Estimated by a model fitted to DFT

Q: What does estimated hybrid DFT (HSE06) give for substitutional Si on the O site complexed with a vanadium interstitial in ferroelectric orthorhombic hafnium(IV) oxide?
A: The binding energy (positive if they attract) (Si_O(0) + vanadium_i(+1) → Si_O–vanadium_i(+1)) is 1.99 eV.

Q: What does ML-estimated HSE06 give for K substituting Si and migrating via a Si vacancy, q = +1 in SiC in P63mc (4H)?
A: The migration barrier is 4.81 eV.

Q: What does ML-estimated HSE06 give for Ca at a Sn site next to In replacing a Sn atom in rutile SnO2 in P42/mnm (remark: shallow levels aren't counted)?
A: The E(-2/-3) − E_VBM is 1.96 eV.

Q: What does ML-predicted HSE06 give for substitutional P on the N site directly beside B at a site normally held by Al in wurtzite AlN (remark: shallow levels aren't counted)?
A: The (+1/0) level measured from the valence band maximum is 1.14 eV.

Q: What does ML-predicted HSE06 give for the nearest-neighbour configuration of one Li atom in place of a host Zn atom and the Ni_i defect in wurtzite ZnO in P63mc (remark: shallow levels aren't counted)?
A: The transition level above valence band (+1/0) is 1.65 eV.

Task: estimate the ML-predicted r2SCAN result for migration of interstitial W in Ga2O3 in C2/m (β-phase, charge +2).
Answer: migration energy 1.28 eV

Task: estimate the ML-HSE06 result for one P atom in place of a host N atom and Se on the N sublattice side by side in wurtzite GaN.
Answer: binding energy, neutral complex from neutral partners -0.02 eV

Q: What does ML-estimated HSE06 give for W in interstitial configuration [+1] in Al2O3 (θ-phase)?
A: The migration barrier is 0.91 eV.

Q: What does ML-HSE06 give for a Li_Zr substitution beside substitutional C on the Zr sublattice in monoclinic ZrO2 (remark: shallow levels aren't counted)?
A: The location of ε(-1/-3) above the valence band edge is 1.9 eV.

Q: What does surrogate HSE06 give for Sn occupying one Ga site and Fe at a site normally held by Ga on neighbouring sites in InGaZnO4 in P2/m (an ordered alloy)?
A: The binding energy for E_F pinned at the conduction band's bottom is 0.47 eV.

Task: estimate the surrogate HSE06 result for the nearest-neighbour configuration of the Li interstitial and Ti on the In sublattice in bixbyite In2O3.
Answer: binding energy when E_F lies at the host's own trapped hole's level -0.24 eV

Task: estimate the ML-estimated r2SCAN result for the interstitial P atom [+5] in ZnSe in F-43m (zinc-blende).
Answer: diffusion barrier 2.28 eV